crystal	method	remark	low-frequency dielectric constant
amorphous 66.7CaO·24SiO2·9.3Al2O3	ML-r²SCAN	a learned potential made the glass	10.6
amorphous 25.8La2O3·47.8BaO·26.4GeO2	ML-r²SCAN	a learned potential made the glass	17.8
amorphous 69.5Y2O3·25.4ZrO2·5.1MgO	ML-r²SCAN	a learned potential made the glass	19.2
amorphous Te59Hf41 oxide	ML-r²SCAN	a learned potential made the glass	16.9
amorphous 96.9CaO·3.1La2O3	ML-r²SCAN	a learned potential made the glass	14.5
amorphous Si29Ag7Se59S5	ML-r²SCAN	a learned potential made the glass	7.8
amorphous N86Hf14 oxide	ML-r²SCAN	a learned potential made the glass	8.1
amorphous 61.3ZnO·23.1SiO2·10.4In2O3·5.2Ga2O3	ML-r²SCAN	a learned potential made the glass	11.2
amorphous Ge18As53Te29	ML-r²SCAN	a learned potential made the glass	19.6
amorphous Zr44Hf36Ta20 oxide	ML-r²SCAN	a learned potential made the glass	21.2
amorphous Ge30Te13Se57	ML-r²SCAN	a learned potential made the glass	9.9
amorphous B43Te57	ML-r²SCAN	a learned potential made the glass	13.9
amorphous 63.5ZrO2·30.7SiO2·5.8La2O3	ML-r²SCAN	a learned potential made the glass	16.7
amorphous Se55S45	ML-r²SCAN	a learned potential made the glass	6.23
amorphous 92.9HfO2·2La2O3·5.1TiO2	ML-r²SCAN	a learned potential made the glass	19.8
amorphous Al65Mg22Si13 oxide	ML-r²SCAN	a learned potential made the glass	8.1